Estimates, from a fitted model

# ML-estimated Debye characteristic temperature [kelvin]; ML-estimated bulk modulus [GPa]; ML-estimated formation enthalpy [eV/atom]; ML-estimated mean atomic volume [Å³]
SrCu₂SnSe₂S₂ 245, 49.1, -0.87, 23.5
DyIn₂Au₂ 178, 92, -0.60, 21.9
Re3Ge5.67Ga1.33 415, 178, -0.11, 15.23
CrSnP 345, 89, -0.26, 17.06
Re₇V₂.₈₈Pt₀.₁₂ 348, 334, -0.13, 14.42
I4/mmm Ba₂Zn₂Pt(SO)₂ 261, 77, -1.83, 18.94
DyIn₂Sb₃ 201, 56, -0.50, 28.5
AlZn₂PN₄ 688, 196, -0.93, 10.47
PrCo1.58Ni0.2As2 309, 86, -0.82, 17.13
In₀.₉₇Sb₀.₀₃ 122, 41.3, -0.04, 26.4
BaCrCoAs₂ 284, 66, -0.66, 20.6
Sr0.04Ba0.96Rh2P2 291, 84, -1.03, 19.58
TaB2Pt2 266, 282, -0.48, 11.85
LaRhTl 182, 77, -0.60, 23.4
Pm-3n Y0.14Nb3Au0.86 280, 194, -0.16, 17.97
CsNi₁.₈Pt₀.₂Se₂ 151, 28.8, -0.66, 24.0
Pr₄Rh₇Sb₆ 261, 114, -0.95, 20.6
La₂SnPd₂ 206, 73, -0.93, 24.3
Fe₂.₀₇Co₁.₉₃ 485, 188, -0.14, 11.60
P4/mmm DySi₂Mo₂C 410, 169, -0.52, 15.28
Mg₃B₂Si₃O₁₂ 769, 145, -3.09, 9.59
BaPdB₃ 398, 95, -0.37, 14.68
TbEuCu₁₅Si₂ 313, 118, -0.20, 13.77
YInCu₄ 321, 109, -0.31, 15.48
Ni₆Ge₀.₆₉P₂.₃₁ 374, 192, -0.46, 11.33
MnTaTe₃ 151, 34.6, -0.50, 26.3
Sr₅In₂Au₆ 175, 53, -0.65, 26.5
SrNi₂ 250, 83, -0.09, 17.09
Imma Ba2ScInO5 360, 105, -2.99, 16.44
Ge₂Bi₂Pt₃ 182, 114, -0.35, 20.2
CoFeNiO4 506, 178, -1.50, 10.08
Pnma ScRuSn 314, 126, -0.65, 18.67